According to ML-r2SCAN, Sr5As2S2 [P21/c] (300 K) has an isotopically pure lattice thermal conductivity of 1.42 W/(m K).
According to ML-r2SCAN and r2SCAN+rVV10, RbCdBO3 [P213] has a static dielectric constant of 6.6.